Machine-learning estimates for materials that may not exist (not simulated directly):

With an ML model of the study of adsorption in HSE06 (starting from r2SCAN's structures), we obtain for a (100) slab of CuBi₂ (C2/m, No. 12) an adsorption energy of H by HSE06 of 0.53 eV.

Calculations on the (010) surface of BaTa6O16 (Amm2) with an ML model of the study of adsorption in HSE06 (starting from r2SCAN's structures) yield an adsorption energy of CO by HSE06 of -0.64 eV.

With ML-BEEF-vdW, on RPBE's structures, we obtain for a (001) slab of Ba₂SrAg₂Ge₆Bi₄ (I4/mmm, No. 139) an adsorption energy of Cl by BEEF-vdW of -1.23 eV.

Calculations on a (022̄1) slab of Na₂ZrSe₂ (P3̄m1, No. 164) with ML-RPBE yield an adsorption energy of OH by RPBE of -1.45 eV.

Calculations on a (105) slab of LaTaO₄ (I4₁md, No. 109) with ML-RPBE yield an adsorption energy of CO by RPBE of -0.33 eV.

With ML-RPBE, we obtain for a (001) slab of Pd₅BiSe₂ (I4/mmm, No. 139) an adsorption energy of C by RPBE of 4.44 eV.

Calculations on the (110) surface of Sc2Al (I4/mcm) with ML-BEEF-vdW, on RPBE's structures yield an adsorption energy of O by BEEF-vdW of -3.21 eV.

With an ML model of the study of adsorption in HSE06+D4 (starting from r2SCAN's structures), we obtain for a (112) slab of Dy₄CN (Imma, No. 74) an adsorption energy of H by HSE06+D4 of -1.41 eV.

Calculations on a (010) slab of Y₂Zr₃Ti₃N₈ (Cmcm, No. 63) with an ML model of the study of adsorption in HSE06 (starting from r2SCAN's structures) yield an adsorption energy of OH by HSE06 of -1.70 eV.

Calculations on a (021) slab of Au₃ReB₈ (Cmmm, No. 65) with an ML model of the study of adsorption in HSE06+D4 (starting from r2SCAN's structures) yield an adsorption energy of H by HSE06+D4 of -0.97 eV.

Calculations on a (210) slab of ZrPdP (Pnma, No. 62) with ML-DFT (r2SCAN) yield an adsorption energy of H2O by r2SCAN of -1.01 eV.

With ML-RPBE, we obtain for the (31-1) surface of BaCa3O4 (C2/m) an adsorption energy of H by RPBE of 0.63 eV.